compound & space group & functional & elastic stiffness constant C$_{12}$ [GPa] \\
\hline
Si7Au8CS8N8 & P-1 & ML-r2SCAN+rVV10 & 27 \\